HgCdO₂(100) [C2/m]/SiGe(110) [F4̄3m] interface
functional: ML-r2SCAN+rVV10
remark: this method failed a lab check
interface separation energy: 2.22 J/m2

amorphous Si80B16O4 at 2.451 g/cm³
functional: ML-r2SCAN+rVV10
remark: a learned potential made the glass
Young's modulus of elasticity: 129 GPa

a-(Ta₂O₅)₀.₄₅₅(Al₂O₃)₀.₁₉₈(SiO₂)₀.₃₄₇
functional: ML-r2SCAN with HSE06's shift
remark: a learned potential made the glass; this method failed a lab check
predicted Tauc-plot optical bandgap: 4.92 eV

a-(HfO₂)₀.₆₂₄(GeO₂)₀.₃₁₇(La₂O₃)₀.₀₅₈
functional: ML-r2SCAN with HSE06's shift
remark: a learned potential made the glass; this method failed a lab check
predicted Tauc-plot optical bandgap: 5.34 eV

Sn₃Ti₂ (Cmce), V_{Ti}×, Ti-rich
functional: ML-r²SCAN
defect formation enthalpy ΔH_f: 1.63 eV

Rh(BBr4)Br2 (P32)
functional: ML-r²SCAN
predicted E_gap: 1.71 eV

V₆RuWNi₄O₂₄ (P2₁/c)
functional: ML-r2SCAN+U+rVV10
formation energy from the elements: -1.98 eV/atom

Cu₂ZnSiTe₄(001) [I4̄2m]/YScO₃(110) [Pnma] interface
functional: ML-r2SCAN+rVV10 with HSE06 band edges
band offset VBM(Cu₂ZnSiTe₄) − VBM(YScO₃): 2.63 eV

Y₂CTe (Fd3̄m), (100) slab
functional: ML-r²SCAN
specific surface energy: 0.61 J/m2

C₂₂H₂₂ScN₈O₆S₂ (P1̄)
functional: ML-r2SCAN+rVV10
formation energy from the elements: -0.30 eV/atom

AlKTe₂ (I4/mcm)
functional: ML-r2SCAN+rVV10
effective mass of electrons: 0.35 m0

K₄BN₂Cl (Cmmm), O_{Cl}, in the growth that favours it most
functional: ML-r2SCAN with HSE06 band edges
remark: further charges may be stable
defect formation energy at mid-gap: 1.57 eV

Pb3Ni4SnV16O48 (C2)
functional: ML-HSE
predicted E_gap: 2.73 eV

BaGe₃O₄ (P6̄2c), Hᵢ
functional: an ML model of the study of a defect (r2SCAN, against HSE06's band edges)
remark: further charges may be stable
ΔH_f of the defect at E_F = E_VBM + E_g/2 in its most favorable growth limit: 1.45 eV

MgS0.375Te0.625/ZnSe0.625Te0.375 on InP(001)
functional: ML-HSE06 with spin–orbit coupling
remark: this method failed a lab check
band offset VBM(MgS₀.₃₇₅Te₀.₆₂₅) − VBM(ZnSe₀.₆₂₅Te₀.₃₇₅): -0.26 eV

AgPO₄ (C2/c)
functional: ML-r2SCAN, quasi-harmonic to first order
direction-averaged linear expansion coefficient α_L(300 K) computed with the r2SCAN functional: 11.2 10⁻⁶/K

NaSrAs3O9 (P-1), (1-10) surface
functional: ML-r2SCAN+rVV10
specific surface energy: 0.62 J/m2

SnCa₂S₃ (Immm), (011) slab, from the bulk band edges
functional: ML-HSE
ionization potential (IP): 4.59 eV

InTaO₄(010) [P2/c]/Si₂N₂O(010) [Cmc2₁] interface
functional: ML-r2SCAN+rVV10 with HSE06 band edges
band offset VBM(InTaO₄) − VBM(Si₂N₂O): -1.77 eV

Fe2Pb2O7 (C2/m), interstitial Rh
functional: an ML model of the study of a defect (r2SCAN, against HSE06's band edges, with one trapped carrier's self-interaction removed)
remark: further charges may be stable
ΔH_f of the defect at E_F = E_VBM + E_g/2 in its most favorable growth limit: 0.81 eV

amorphous SiO2/HfO2 with an oxide layer of 75% Th and 25% Ac
functional: ML-r²SCAN
remark: a learned potential made the glass; this method failed a lab check; the HfO2 is largely crystalline
threshold voltage shift: -0.461 V

BiNbO4 (P2/c), (21-2) surface
functional: an ML model of the study of adsorption in HSE06 (starting from r2SCAN's structures)
OH adsorption energy (HSE06): 1.84 eV

amorphous Co₈₁Zr₁₃B₆ alloy (at.%)
functional: ML-r²SCAN
remark: a learned potential made the glass
formation energy: 0.00 eV/atom

Cr₆YSi₆ (P6/mmm)
functional: ML-r²SCAN
shear modulus: 136 GPa